At the ML-HSE06 level, amorphous Si73Ba27 oxide (remark: a learned potential made the glass) shows a predicted band gap including tail states of 5.38 eV.
At the ML-r2SCAN level, Mo6VTa5 [Immm] shows a ħω_p of 7.16 eV.